Estimates, from a fitted model

Columns: ML-estimated lattice parameter a [Å]; ML-estimated melting temperature T_m [K]; ML-estimated Young modulus [GPa]; ML-estimated compression modulus [gigapascals]
K<sub>2</sub>Mo<sub>15</sub>O<sub>19</sub> [R-3c, No. 167] 8.65, 1671, 130, 119
SrFe1.42Co0.58As2 [I4/mmm] 3.956, 1520, 90, 64
ErAgZnP<sub>2</sub> [P-3m1, No. 164] 4.065, 1473, 110, 78
Mn<sub>0.1</sub>Co<sub>0.9</sub>NiGe [P6<sub>3</sub>/mmc, No. 194] 4.210, 1225, 170, 176
FeGeS<sub>2</sub> [R3m, No. 160] 4.640, 1088, 90, 56
Cd<sub>3</sub>Ge<sub>8</sub>Ir<sub>3</sub> [F-43m, No. 216] 7.96, 1109, 120, 121
K<sub>3</sub>Fe<sub>2</sub>Br<sub>9</sub> [P6<sub>3</sub>/m, No. 176] 8.01, 722, 19, 15.6
SmV2AlO8 [I41/amd] 7.28, 1733, 140, 124
RbAu<sub>10</sub> [Im-3, No. 204] 9.07, 1268, 75, 113
Gd<sub>0.84</sub>Y<sub>0.16</sub>Ni<sub>3</sub> [R-3m, No. 166] 5.129, 1578, 150, 128
ScZnAsO [P4/nmm, No. 129] 3.756, 1749, 100, 91
Fe<sub>0.8</sub>Co<sub>0.2</sub> [Im-3m, No. 229] 3.731, 1681, 210, 161
Sr<sub>3</sub>BHO<sub>4</sub> [I4/mcm, No. 140] 7.65, 1617, 90, 72
LiBeSb0.9As0.1 [P63mc] 4.204, 1213, 90, 48.4
SbTeIr [P213] 6.56, 1796, 200, 139
TaDy<sub>3</sub>C<sub>4</sub> [Pm-3m, No. 221] 5.337, 2874, 240, 162
Sm<sub>3</sub>N<sub>2</sub> [I4/mcm, No. 140] 4.613, 2121, 110, 95
Mg<sub>0.74</sub>Cd<sub>0.26</sub>S [F-43m, No. 216] 5.651, 1700, 53, 60
Be<sub>2</sub>NCl [R-3m, No. 166] 3.153, 1525, 140, 77
AlFeCoNi [F-43m] 5.666, 1494, 190, 176
WLi2 [P6/mmm] 4.700, 1084, 63, 47.4
Mn<sub>3</sub>CoSn<sub>0.37</sub>N<sub>0.37</sub> [Pm-3m, No. 221] 5.322, 1421, 190, 126
Pt<sub>0.2</sub>Pd<sub>2.02</sub>Au<sub>1.08</sub>Sn<sub>0.7</sub> [Pm-3m, No. 221] 4.353, 1288, 110, 161
Sc<sub>3</sub>Sn [Pm-3m, No. 221] 4.638, 1891, 100, 66